crystal; space group; system; method; E_vac − E_VBM [eV]
NbAlO4; I41/amd; (114) surface; ML-r2SCAN+rVV10; 7.6
rhombohedral ScAlN2; R-3m; (0001) facet; ML-r²SCAN; 4.4
trigonal AuZnP2S6; P-31c; (0001) facet; ML-r2SCAN+rVV10; 5.9
trigonal BaFe2F6; P-31m; (10-11) facet; ML-r2SCAN+U; 4.6